# Machine-learning estimates for known or invented materials (not simulated directly)

At the ML-r²SCAN+rVV10 with HSE06 band edges level, the PtSe2 monolayer/TiN (100) interface (remark: this method failed a lab check) shows a φBn of 0.49 eV.

At the ML-r2SCAN level, the copper titanium sulfide CuTi2S4 [Fd-3m, #227] shows a resistivity ρ at 300 K of 82 μΩ cm.

According to ML-r²SCAN+U, a (331)-oriented surface of magnesium cobalt chromium oxide MgCoCr4O8 [F-43m, #216] has a surface energy γ of 2.03 J/m^2.

At the ML-r²SCAN+rVV10 level, 54.4SrO–18.3Y2O3–27.2HfO2 glass (mol%) (remark: a learned potential made the glass) shows a formation energy relative to the pure elements of -3.51 eV/atom.

At the ML-r2SCAN level, Ba3Hf3Zr9C8N [Immm, #71] shows a r2SCAN plasma frequency of 2.38 eV.

At the ML-HSE06 level, Fe3NiSb2As3P3O24 [R3, #146] shows a predicted band gap of 2.94 eV.

At the ML-r²SCAN+rVV10 level, 53HfO2–40ZrO2–7PbO glass (mol%) (remark: a learned potential made the glass) shows a formation energy relative to the pure elements of -3.59 eV/atom.

At the ML-r2SCAN level, the yttrium scandium selenide YScSe4 [Imma, #74] (remark: without LO-TO splitting) shows a maximum zone-center phonon frequency (no LO-TO splitting) of 265 1/cm.